Estimates, from a fitted model

Figure 3. Structure of La3HoSb4, whose ML-estimated work function is 4.39 eV.